Machine-learning estimates, not calculations

Formula, Symmetry, System, Method, Remark, Result
zinc-blende ZnS, F-43m, Na on Zn's site next to Te on S's site, ML-HSE, shallow levels aren't counted, ε(+2/+1) − E_v 0.16 eV
2H-MoS2, -, Nb–Si defect pair (Nb_{Mo}–Si_{Mo}), ML-estimated HSE, shallow levels aren't counted, ε(−2/−3) − E_v 1.26 eV
quartz (SiO2), #154, P–H defect pair (P_{Si}–H_{i}), ML-predicted HSE, shallow levels aren't counted, ε(+2/0) − E_v 3.31 eV
diamond (C), -, B–Li defect pair (B_{C}–Li_{C}), ML-predicted HSE, shallow levels aren't counted, ε(0/−1) − E_v 2.14 eV